Estimates, from a fitted model

Each compound, then its ML-estimated volume per atom V₀ [Å³]
Lu4Li2K2Sb2O13 (C2/c) 12.89
ordered Al0.625Ga0.375 17.47
KNaCa0.6Sr0.4Si4O11 (P-1) 13.96
Cs19Hg7H19C4Se19O4 26.8
C1.97F0.03O2NCl 15.94
C6H2BFCl2 (C2/c) 14.13
Al2Mg4Na2Si3O14 11.01
InLiP2HBO9 10.83
H14RuC12N4Cl4O2 11.59
Cu3As0.09Sb0.91S4 19.56
Li12Nd4Cl6O9 13.83
LiSmFeO3 11.65
H6PdTi4I2N2 12.98
NdH7CS2CsO8 (P21/c) 12.66
ILa2Mn2 27.5
Ga2SrP2 22.4